Output of a DFT surrogate (not first-principles results):

formula, symmetry, case, theory, remark, result
GaAs/GaSb heterostructure on In0.875Al0.125As(001), -, -, ML-HSE06 + SOC, this method failed a lab check, conduction band discontinuity ΔEc (positive if higher in the second layer) 0.74 eV
RhSi(100) (P213)/Na2S(111) (Fm-3m) interface, -, -, ML-r2SCAN+rVV10 with HSE06 band edges, this method failed a lab check, electron injection barrier 1.23 eV
MgBe4Te5, I-4m2, -, ML-r2SCAN and r2SCAN+rVV10, -, static εr 8.1
intermetallic Ta6TiNb7Zn2, P3m1, -, ML-DFT-r2SCAN, -, ΔHf 0.00 eV per atom
sodium strontium phosphide NaSrP, F-43m, V_Na center, ML-r2SCAN with HSE06 band edges, further charges may be stable, (1-/0) acceptor level above the valence band 0.42 eV
cesium yttrium uranium selenide CsYUSe5, Cmcm, -, ML-DFT-HSE06, -, estimated VBM–CBM gap 1.87 eV
Ta3Ti6GaFe2O24, P1, (120) face, ML-DFT-r2SCAN, -, specific surface energy 1.02 J m-2
Sb5Se8, F-43m, (211) face, ML-DFT-PBEsol, -, work function Φ 4.78 eV
manganese chromium sulfide Mn5CrS8, P212121, -, ML-r2SCAN+U, without LO-TO splitting, highest Γ-point phonon frequency 362 cm-1
V3AsP2S5O10, P63/mcm, -, ML-DFT-r2SCAN, -, static εr 7.2
AgVO3·H2O, Pnma, S_O center, ML-DFT-HSE06, further charges may be stable, (1-/0) acceptor level above the valence band 2.72 eV
Cu2ZnSnSe4(001) (I-4) grown on CaZrO3(010) (Pnma), -, -, ML-r2SCAN+rVV10, this method failed a lab check, work of separation W_sep 1.08 J m-2
intermetallic Zr6ZnGa2, P-62m, -, ML-DFT-HSE06, -, estimated VBM–CBM gap 0.00 eV
Ca2Tc6Zn7, P31m, -, ML-DFT-r2SCAN, -, plasma frequency ωp 2.55 eV
CsNa2Li3Os3Cl18, Cc, -, ML-DFT-r2SCAN, -, r2SCAN electronic dielectric constant 3.96
interface between TiPdGe and ZnO(0001), -, -, ML-r2SCAN with HSE06 band edges, this method failed a lab check, electron injection barrier -0.75 eV
Si0.58Al0.39Y0.03OxNy glass (N/(N+O) = 0.4), -, -, ML-DFT-r2SCAN, a learned potential made the glass, energy of formation -2.20 eV per atom
bilayer of GaTe3, -, -, ML-r2SCAN+rVV10, this method failed a lab check, ideal work of separation 0.316 J m-2
delafossite SmCuO2, -, (0001) face, ML-DFT-r2SCAN, -, DFT-r2SCAN CO adsorption energy -1.05 eV
interface between PtGe2 and Ge(001), -, -, ML-r2SCAN with HSE06 band edges, this method failed a lab check, electron injection barrier 0.75 eV
K3Al4(PO4)2F9, P21/m, -, ML-DFT-r2SCAN, -, static εr 6.6
non-crystalline Nb22W78, -, -, ML-DFT-r2SCAN, a learned potential made the glass, ρ 15.85 g/cm3
C8H20N6S2, Cc, "single H ↔ S site swap, charge: 0", ML-DFT-r2SCAN, -, energy required to interchange two atoms on nearby lattice sites 1.05 eV
InGaSb (In fraction 0.1875)/In0.9375Al0.0625As0.5Sb0.5 heterostructure on InAs(001), -, -, ML-HSE06 + SOC, this method failed a lab check, conduction band discontinuity ΔEc (positive if higher in the second layer) -0.46 eV
intermetallic YMgSn2, I-42m, (112) face, ML-DFT-r2SCAN, -, specific surface energy 0.77 J m-2
"crystalline Rh3MoN4 gate electrode on a-Al2O3, with 7 interfacial O atoms per nm²", -, -, ML-DFT-r2SCAN, a learned potential made the glass, ideal work of separation with unrelaxed surfaces 2.38 J m-2
amorphous Sb31In15S21Se33, -, -, ML-r2SCAN with HSE06's shift, a learned potential made the glass; this method failed a lab check, estimated Tauc gap energy ET 1.00 eV
cadmium hydride CdH2, I-42d, -, ML-r2SCAN+rVV10, -, estimated VBM–CBM gap 2.43 eV
β-Al1.25In0.5Ga0.25O3/β-Al0.75Ga1.25O3 on β-In0.25Ga1.75O3(010), -, -, an ML model of a dielectric-dependent hybrid + SOC, this method failed a lab check, conduction band discontinuity ΔEc (positive if higher in the second layer) 0.27 eV
Ge glass (mass density 2.729 g cm⁻³), -, -, ML-r2SCAN+rVV10, a learned potential made the glass, formation energy E_f 0.37 eV per atom
sodium gallium telluride NaGaTe2, Cmc21, "neutral V_Ga center, Ga-rich", ML-DFT-r2SCAN, -, ΔEf 2.44 eV
Si0.77Sr0.15La0.08O1.81 glass, -, -, an ML model of a learned potential, -, ρ 2.92 g/cm3